Machine-learning estimates, not calculations

[ML-r²SCAN+rVV10] tetragonal CdAs₂(100) with a fluorite-type PtIn₂(111) overlayer (remark: this method failed a lab check: work of separation): work of interfacial separation = 1.26 J/m2
[ML-r²SCAN+rVV10] rhombohedral Ga₂O₃(01-12) with a rhombohedral Sb(0001) overlayer (remark: this method failed a lab check: work of separation): work of interfacial separation = 0.51 J/m2
[ML-r²SCAN+rVV10] R-3m As(0001) on C2/c BiO2(111) (remark: this method failed a lab check: work of separation): work of interfacial separation = 1.56 J/m2
[ML-r²SCAN+rVV10] Fd-3m Fe3O4(100) on I4/mmm In(001): work of interfacial separation = 0.89 J/m2
[ML-r²SCAN+rVV10] monoclinic Cu₂SiSe₃(010) with a L12 ScRh₃(110) overlayer (remark: this method failed a lab check: work of separation): work of interfacial separation = 2.99 J/m2
[ML-r²SCAN+rVV10] I4/mmm Na2HgO2(110) on Pnma AlO2H(100): work of interfacial separation = 0.56 J/m2
[ML-r²SCAN+rVV10] orthorhombic BaMgF₄(010) with an antifluorite K₂S(110) overlayer: work of interfacial separation = 0.49 J/m2
[ML-r²SCAN+rVV10] P42/mnm MnF2(110) on F-43m SiC(110): work of interfacial separation = 1.97 J/m2